Values estimated by a neural network.

formula  symmetry  method  mean linear thermal expansion at 300 K [ppm/K]
CaFePd  Pnma  ML-DFT-r2SCAN  14.9